Estimates, from a fitted model

ML-estimated band gap energy [eV]:
Hg₀.₇₅In₂.₁Ag₀.₂S₃.₆Se₀.₄ 1.61
indium monoxide 1.75
Mn₀.₃Zn₀.₇Sb₂Te₄ 0.47
SnSb₂Se₆ 0.99
CaZrO₀.₈₇S₂.₁₃ 2.58
B0.67C0.4N0.6 (F-43m) 5.70
MgHP₃O₉ 8.18
Sn₀.₁Te₀.₁₅Pb₀.₈₅Se₀.₉ 0.23
Mg0.3Ga2Zn0.7O4 (Fd-3m) 4.69
SrZn₂GaN₃ 1.96
Rb₂HgSnS₄ 2.69
Cr₀.₆Dy₀.₄Cl₃ 2.60
RbY(SO₃)₂ 5.79
MgAlInSe₄ 2.82
Si₂Hf₀.₉Zr₂.₁P₆S₂₅ 2.40
Ba0.98Sr0.02MgF4 (Cmc21) 9.52
Ba₄Mn₃O₁₀ 1.85
Pb0.71Ge0.29Se 0.34
Ba2Cd0.99Mn0.01Te3 (Pnma) 2.07
Ta₂SiTe₄ 0.23
Hg3PS4Cl 2.64
GaSb₀.₂₂As₀.₇₈ 0.94
Al₀.₀₈Ga₀.₉₂BiTeO₆ 3.53
In₀.₀₂Ga₀.₉₈As 1.38
Cu₀.₉₅Ca₀.₀₅F₂ 3.75
Ba₄Ga₂Te₂Se₅ 1.95
Ga1.91Na0.09S2.7 3.09
Pt17O15 0.92
Hg₃S₂Se 0.67
Li3AlP1.8As0.2 2.42
Bi₁.₉₉Eu₀.₀₁O₂Se 1.03
CsSn₂Cl₄Br 3.76